Neural-network predictions for materials that may not exist.

[ML-r²SCAN+rVV10] Cu2IBr (space group I-42d), (111) surface: ionization potential (IP) = 5.00 eV
[ML-r²SCAN+rVV10] PtGeSe4(010) slab (space group C2/m, monoclinic): ionization potential (IP) = 5.62 eV
[ML-r²SCAN+rVV10] Rh2ZrS5 (rhodium zirconium sulfide) (space group R-3c, rhombohedral), (10-14) surface: ionization potential (IP) = 5.60 eV
[ML-r²SCAN] Sr8Ru4WMoO24 (space group C2/m), (001) surface: ionization potential (IP) = 4.07 eV
[ML-r²SCAN+rVV10] NaCeS2 (space group R-3m), (0001) surface: ionization potential (IP) = 1.98 eV
[ML-r²SCAN] OsNb(PO4)3(11-20) slab (space group R3c, rhombohedral): ionization potential (IP) = 7.37 eV
[ML-r²SCAN] SrW2O8 (space group P2/c), (011) surface: ionization potential (IP) = 7.91 eV
[ML-r²SCAN+rVV10] SiOTe(001) slab (space group P4/nmm, tetragonal): ionization potential (IP) = 5.08 eV
[ML-r²SCAN+rVV10] Rb2HfGe2O6(01-18) slab (space group R-3m, rhombohedral): ionization potential (IP) = 4.36 eV
[ML-r²SCAN] Ca2VN3 (calcium vanadium nitride) (space group P2/m, monoclinic), (20-1) surface: ionization potential (IP) = 3.20 eV
[ML-r²SCAN+rVV10] (SOF3)(CF4) (space group R3m, rhombohedral), (11-20) surface: ionization potential (IP) = 8.85 eV
[ML-r²SCAN] LaGa4Cu3Cl16 (space group P21/c), (010) surface: ionization potential (IP) = 6.10 eV
[ML-r²SCAN+U+rVV10] Ba4SrCu2O6(CO3) (space group Amm2, orthorhombic), (100) surface: ionization potential (IP) = 3.29 eV
[ML-r²SCAN] TiGe3O8(001) slab (space group Immm, orthorhombic): ionization potential (IP) = 8.04 eV
[ML-r²SCAN] Mg3MoAs4 (magnesium molybdenum arsenide) (space group Pmn2_1, orthorhombic), (210) surface: ionization potential (IP) = 4.90 eV
[ML-r²SCAN] GaGe3N5(0001) slab (space group P6_3/mmc, hexagonal): ionization potential (IP) = 6.14 eV